Estimated by a model fitted to DFT

orthorhombic AlInN$_{2}$(110) [wurtzite (10-10)] covered by rhombohedral KErTe$_{2}$(10-11) was studied in estimated r²SCAN+rVV10, where its work of separation W$_{sep}$ equals 0.7 J/m2.

cubic AgBr(100) covered by cubic HoTe(100) was studied in estimated r²SCAN+rVV10 (remark: this method failed a lab check: work of separation), where its work of separation W$_{sep}$ equals 0.8 J/m2.

oP$_{10}$-CrB$_{4}$(001) covered by hexagonal Hf(10-11) was studied in estimated r²SCAN+rVV10, where its work of separation W$_{sep}$ equals 4.5 J/m2.

Within estimated r²SCAN+rVV10, Fe2P-type Pd$_{2}$Si(11-21) covered by cubic SrHg(111) is found to have a work of separation W$_{sep}$ of 1.9 J/m2.

Within estimated r²SCAN+rVV10, zircon-type TbPO$_{4}$(110) covered by orthorhombic OsP$_{2}$(010) is found to have a work of separation W$_{sep}$ of 1 J/m2.

Within estimated r²SCAN+rVV10, L12 ThRh$_{3}$(100) covered by monoclinic Ni$_{3}$Sn$_{4}$(001) is found to have a work of separation W$_{sep}$ of 4.6 J/m2.

Within estimated r²SCAN+rVV10, P63/mmc PtSb(10-10) on F-43m AlP(100) (remark: this method failed a lab check: work of separation) is found to have a work of separation W$_{sep}$ of 1.5 J/m2.

Within estimated r²SCAN+rVV10, Pm-3m ZrRh3(100) on Im-3m Fe(110) is found to have a work of separation W$_{sep}$ of 4.7 J/m2.

Within estimated r²SCAN+rVV10, cubic ZrO$_{2}$(110) covered by tetragonal CsAuCl$_{3}$(112) is found to have a work of separation W$_{sep}$ of 0.4 J/m2.

Within estimated r²SCAN+rVV10, H-phase Ti$_{2}$AlN(10-10) covered by rhombohedral Ni$_{3}$S$_{2}$(10-11) is found to have a work of separation W$_{sep}$ of 1.7 J/m2.

Within estimated r²SCAN+rVV10, Pbcn FeAl3Si2(001) on P3121 IrGe4(10-11) is found to have a work of separation W$_{sep}$ of 2.6 J/m2.

body-centered cubic Nb(110) covered by face-centered cubic Au(111) was studied in estimated r²SCAN+rVV10, where its work of separation W$_{sep}$ equals 3.8 J/m2.

Within estimated r²SCAN+rVV10, cubic V$_{3}$Si(110) covered by β-Ta$_{2}$N(0001) is found to have a work of separation W$_{sep}$ of 5 J/m2.

Within estimated r²SCAN+rVV10, Fd-3m ZrMo2(100) on P4/nmm AcOCl(001) (remark: this method failed a lab check: work of separation) is found to have a work of separation W$_{sep}$ of 0.8 J/m2.

cubic Fe(110) covered by hexagonal VB$_{2}$(10-11) was studied in estimated r²SCAN+rVV10, where its work of separation W$_{sep}$ equals 4.7 J/m2.

cubic NaCl(110) covered by hexagonal Ru(0001) was studied in estimated r²SCAN+rVV10 (remark: this method failed a lab check: work of separation), where its work of separation W$_{sep}$ equals 0.7 J/m2.

Within estimated r²SCAN+rVV10, spinel ZnCr$_{2}$O$_{4}$(100) covered by cubic Yb(100) (remark: this method failed a lab check: work of separation) is found to have a work of separation W$_{sep}$ of 3.1 J/m2.

Within estimated r²SCAN+rVV10, hexagonal YCu$_{5}$(10-10) covered by tetragonal Nb$_{21}$S$_{8}$(110) is found to have a work of separation W$_{sep}$ of 3.4 J/m2.

cubic SrTiO$_{3}$(100) covered by tetragonal Zr$_{5}$Te$_{4}$(110) was studied in estimated r²SCAN+rVV10 (remark: this method failed a lab check: work of separation), where its work of separation W$_{sep}$ equals 1.4 J/m2.

Within estimated r²SCAN+rVV10, tetragonal GeO$_{2}$(100) covered by orthorhombic BiInO$_{3}$(010) is found to have a work of separation W$_{sep}$ of 0.9 J/m2.

Within estimated r²SCAN+rVV10, the WB(110) (α-MoB type)–Y(0001) interface (remark: this method has passed no lab check, and failed one on pairs that react) is found to have a work of separation W$_{sep}$ of 3.6 J/m2.

Cmcm MgTi2O5(110) on Fm-3m BaTe(100) was studied in estimated r²SCAN+rVV10, where its work of separation W$_{sep}$ equals 0.8 J/m2.

Within estimated r²SCAN+rVV10, P63/mmc Co(10-10) on I-43d Y2C3(100) is found to have a work of separation W$_{sep}$ of 2.6 J/m2.

Within estimated r²SCAN+rVV10, orthorhombic ScSi(111) covered by tetragonal MnIr(112) is found to have a work of separation W$_{sep}$ of 3.7 J/m2.

Within estimated r²SCAN+rVV10, orthorhombic Bi$_{2}$S$_{3}$(100) covered by α-SrBr$_{2}$(001) is found to have a work of separation W$_{sep}$ of 0.4 J/m2.

Within estimated r²SCAN+rVV10, orthorhombic SrBi$_{2}$Ta$_{2}$O$_{9}$(100) covered by rhombohedral Bi(0001) (remark: this method failed a lab check: work of separation) is found to have a work of separation W$_{sep}$ of 0.4 J/m2.

Pm-3m TbHg(110) on Pm-3m YZn(100) was studied in estimated r²SCAN+rVV10, where its work of separation W$_{sep}$ equals 2.4 J/m2.

Within estimated r²SCAN+rVV10, trigonal SrSb$_{2}$O$_{6}$(10-12) covered by kesterite-type Cu$_{2}$ZnSnS$_{4}$(100) is found to have a work of separation W$_{sep}$ of 0.9 J/m2.

zircon-type HfSiO$_{4}$(101) covered by tetragonal ScVO$_{4}$(101) was studied in estimated r²SCAN+rVV10, where its work of separation W$_{sep}$ equals 3 J/m2.

Within estimated r²SCAN+rVV10, hexagonal Ru(0001) covered by marcasite-type NiSb$_{2}$(101) is found to have a work of separation W$_{sep}$ of 2.7 J/m2.

Within estimated r²SCAN+rVV10, tetragonal TiSb$_{2}$(110) covered by cubic ThN(100) is found to have a work of separation W$_{sep}$ of 1.6 J/m2.

trigonal MgBe$_{2}$N$_{2}$(10-11) covered by cubic MgAu(110) was studied in estimated r²SCAN+rVV10 (remark: this method failed a lab check: work of separation), where its work of separation W$_{sep}$ equals 0.7 J/m2.